Machine-learning estimates, not calculations

P4/nmm TaMoN(001) on Pm-3m CuAu3(100); ML-predicted r²SCAN+rVV10; work of separation per unit area: 1.95 J/m2